Estimates for ideal, clean interfaces

ML-r2SCAN+rVV10 gives a hexagonal Ru(0001)/cubic LuS(100) stack a work of separation of 2.55 J/m².

ML-r2SCAN+rVV10 predicts that a cubic YRh2(111)/hexagonal MoS2(0001) stack (remark: this method failed a lab check: work of separation) has a work of separation of 1.88 J/m².

ML-r2SCAN+rVV10 gives a tetragonal MnPd(101)/hexagonal Lu(10-11) stack a work of separation of 3.4 J/m².

ML-r2SCAN+rVV10 gives a tetragonal Mo2N(100)/tetragonal Ni2B(101) stack a work of separation of 3.72 J/m².

ML-r2SCAN+rVV10 gives the interface between Cu(001) and Pb-terminated PbTiO3(100) (remark: this method failed a lab check: a work of adhesion's change between two substrates) a work of separation of 0.86 J/m².

ML-r2SCAN+rVV10 gives Pm-3n V3Sn(110) on Fm-3m Cu(100) a work of separation of 3.75 J/m².

ML-r2SCAN+rVV10 gives a tetragonal Ta2Ni(110)/cubic LaMg(111) stack a work of separation of 3.14 J/m².

ML-r2SCAN+rVV10 gives an orthorhombic LaScO3(001)/cubic ZrOS(110) stack a work of separation of 1.91 J/m².

ML-r2SCAN+rVV10 predicts that an orthorhombic IrGe(001)/tetragonal BaWO4(112) stack (remark: this method failed a lab check: work of separation) has a work of separation of 0.63 J/m².

ML-r2SCAN+rVV10 predicts that a hexagonal ZnO(0001)B/orthorhombic RuAs2(001) stack has a work of separation of 2.27 J/m².

ML-r2SCAN+rVV10 gives Zn(0001) on LaScO3(001) (orthorhombic perovskite structure) (remark: this method failed a lab check: a work of adhesion's change between two substrates) a work of separation of 0.87 J/m².

ML-r2SCAN+rVV10 predicts that a cubic Ta3Al2C(100)/cubic Cs2SnCl6(100) stack (remark: this method failed a lab check: work of separation) has a work of separation of 0.66 J/m².

ML-r2SCAN+rVV10 gives a cubic RuAl(110)/orthorhombic FeSe2(010) stack (remark: this method failed a lab check: work of separation) a work of separation of 2.06 J/m².

ML-r2SCAN+rVV10 predicts that a hexagonal Zr2InN(0001)/cubic LaRu2(111) stack has a work of separation of 2.57 J/m².

ML-r2SCAN+rVV10 gives an orthorhombic W2C(010)/cubic Li2S(111) stack (remark: this method failed a lab check: work of separation) a work of separation of 1.6 J/m².

ML-r2SCAN+rVV10 gives a cubic VTc(110)/cubic MgO(100) stack (remark: this method failed a lab check: work of separation) a work of separation of 1.04 J/m².